Y2Co2In (space group Cmmm, #65), (0 2 1) face by ML-r2SCAN meta-GGA -> NH3 adsorption energy using the regularized-restored SCAN (r²SCAN) functional -0.94 eV
TiP (titanium phosphide) (space group Pm-3m, #221), (1 1 0) face by ML-r2SCAN meta-GGA -> H adsorption energy (r2SCAN) -0.21 eV
C18H17BrO4 (space group P2_1, #4), (1 0 -1) face by an ML model of the study of adsorption in HSE06 (starting from r2SCAN's structures) -> NH3 adsorption energy (HSE06) -0.71 eV
HfFe2SiC (space group Cmcm, #63), (1 3 0) face by ML-RPBE -> RPBE Ead(OH) -1.04 eV
TaTi2O (space group Cmmm), (201) surface by ML-r2SCAN meta-GGA -> N adsorption energy (r2SCAN) -3.27 eV
PdPt4Te8 (space group R-3m, #166), (01-18) face by an ML model of the study of adsorption in HSE06+D4 (starting from r2SCAN's structures) -> O* adsorption energy ΔE_ads (hybrid DFT, HSE06+D4) 1.73 eV
Pd5Te (space group C2/m), (111) surface by ML-r2SCAN meta-GGA -> H adsorption energy (r2SCAN) -0.59 eV
Cd4Nb2O9 (space group P-3c1, #165), (01-14) face by an ML model of the study of adsorption in HSE06+D4 (starting from r2SCAN's structures) -> S* adsorption energy ΔE_ads (hybrid DFT, HSE06+D4) 0.53 eV
Al3Fe (space group Pm-3n, #223), (1 0 0) face by ML-BEEF-vdW, on RPBE's structures -> H adsorption energy (BEEF-vdW) -0.41 eV
ZnHfO3 (space group R3c, #161), (11-20) face by an ML model of the study of adsorption in HSE06 (starting from r2SCAN's structures) -> hybrid-DFT (HSE06) adsorption energy for *H 0.31 eV
Ni2IrZn (space group Pmm2, #25), (1 0 1) face by an ML model of the study of adsorption in HSE06+D4 (starting from r2SCAN's structures) -> N* adsorption energy ΔE_ads (hybrid DFT, HSE06+D4) -0.44 eV
Ba7Pd4 (space group C2/m), (001) surface by ML-RPBE -> RPBE ΔE_ads(*O) -1.84 eV
Ag2HgSnTe2S2 (space group C2, #5), (1 0 0) face by an ML model of the study of adsorption in HSE06+D4 (starting from r2SCAN+rVV10's structures) -> E_ads of CO (HSE06+D4) -0.23 eV
SmZr2N3 (space group P-3m1, #164), (0001) face by an ML model of the study of adsorption in HSE06+D4 (starting from r2SCAN's structures) -> O* adsorption energy ΔE_ads (hybrid DFT, HSE06+D4) -2.01 eV
NaCaNb5Si8 (space group R3m, #160), (0001) face by ML-r2SCAN meta-GGA -> F adsorption energy (r2SCAN) -1.79 eV
Tc2CoSr (space group F-43m, #216), (1 1 0) face by ML-RPBE -> RPBE ΔE_ads(*O) -1.64 eV
Zr4N5 (space group C2/m, #12), (1 1 -2) face by ML-RPBE -> RPBE ΔE_ads(*Cl) -1.77 eV
Ti6CoNi5 (space group C2/m, #12), (1 0 0) face by an ML model of the study of adsorption in HSE06+D4 (starting from r2SCAN's structures) -> E_ads of CO (HSE06+D4) -2.92 eV
YCo4In (space group F-43m), (100) surface by ML-RPBE -> RPBE ΔE_ads(*N) -0.82 eV
Li3Pd3Te2 (space group R3m, #160), (01-18) face by an ML model of the study of adsorption in HSE06+D4 (starting from r2SCAN+rVV10's structures) -> E_ads of CO (HSE06+D4) -1.40 eV
pyrite-type palladium diantimonide, (2 1 1) face by ML-r2SCAN meta-GGA -> NH3 adsorption energy using the regularized-restored SCAN (r²SCAN) functional -0.72 eV
HfAl2Si (space group I-4m2), (100) surface by ML-r2SCAN meta-GGA -> COOH adsorption energy using the regularized-restored SCAN (r²SCAN) functional -2.01 eV
Sc2Li6Be (space group Fm-3m), (111) surface by ML-RPBE -> RPBE ΔE_ads(*C) 1.77 eV
Y3Ru4Ge4 (space group I-43m), (110) surface by an ML model of the study of adsorption in HSE06+D4 (starting from r2SCAN's structures) -> E_ads of CO (HSE06+D4) -2.76 eV